Compound & Space group & Case & Method & Remark & Result \\
\hline
Zr$_3$O & No. 155 & (10$\bar{1}$0) facet & ML-r2SCAN & - & electron work function 3.1 eV \\
ZnSe$_2$O$_5$ & No. 60 & nitrogen incorporated on the oxygen sublattice & ML-DD-RSH-CAM & further charges may be stable & E(0/1−) - E$_{VBM}$ 2.0 eV \\
Sr$_3$Cd$_3$S$_4$O$_2$ & No. 99 & - & ML-r2SCAN & - & electron effective mass m* 0.3 mₑ \\
Zr$_4$Pa$_2$AlPd & No. 5 & (11$\bar{3}$) facet & ML-LDA & - & electron work function 4.0 eV \\